A fitted model's guesses for possibly hypothetical materials (not first-principles results)

## amorphous La2Hf2O7 on 4H-SiC
ML-r²SCAN with hybrid band edges results
remark: a learned potential made the glass; this method failed a lab check
electron tunneling barrier: 0.52 eV

## GaN with an a-Ta0.8Nb0.2O2.5 overlayer
ML-r²SCAN with hybrid band edges results
remark: a learned potential made the glass; this method failed a lab check
electron tunneling barrier: 1.06 eV